Estimates, from a fitted model

# ML-estimated volume per atom [Å³]; ML-estimated enthalpy of formation ΔH_f [eV/atom]; ML-estimated bulk modulus [GPa]
CaBiAgS₃ | 23.1 -0.9 50
Cs₂Zn₂O₇F₂ | 17.64 -1.3 31.6
BH₁₂C₂I₃O₂ | 13.98 -0.52 10.4
K₁₃P₄Br₃N₁₀ (space group No. 225) | 21.2 -0.9 32.0
Na3AsBrO15 | 16.10 -0.66 20.8
Ge4W | 16.52 0.00 139
CaZn₀.₉Mg₀.₁Si₂O₆ | 11.13 -3.1 111
Cs₂Ru₁.₆P₀.₄H₂O₇ | 16.37 -1.5 27.8
Cs₃CrO₈ | 18.75 -1.3 25.8
RbLu(SO₄)₂ | 14.36 -2.3 38.5
Pd₂.₉₂Pt₀.₀₈Au | 15.26 -0.05 191
Rb3SnF7 | 18.41 -2.9 27.1
La₂Cu₂Hg₄O₉ (space group No. 118) | 15.00 -1.5 92
Tl2Se3 | 28.1 -0.23 22.2
Gd2AlSi2 | 20.8 -0.76 83
Ba₂SiBr₂O₃ (space group No. 79) | 22.2 -3.0 43.3
CsYb₂ScCr₂O₁₁ | 15.41 -2.8 71
K2Te7Cl18 (space group R-3) | 29.5 -0.8 16.5
ScSn₆Ni₆ | 16.79 -0.37 121
CsAs4IO6 (space group P6/mmm) | 20.1 -1.4 24.9
Zn₂Si₀.₇₅Ge₀.₂₅O₄ | 12.52 -2.3 129
RbSnB₃Se₇ (space group No. 33) | 24.8 -0.47 21.5
Fe4CCl6O | 20.6 -1.0 27.9
Li₂MnSnSe₄ | 25.2 -0.9 35.2
Si2Zr3V6O25 (space group P-31c) | 15.64 -2.8 66
BaIn2Si3O10 | 12.89 -2.8 113
CaPb₂S₃ | 25.3 -1.2 53
Ba₃NdTe₂O₉ | 17.17 -2.6 78
TlCrSn₂O₆ | 13.82 -1.8 107
SrCuN2O7 | 12.84 -1.0 38.0
H₉NbO₃Tl | 10.96 -0.64 16.9
TiPdNi | 13.79 -0.49 170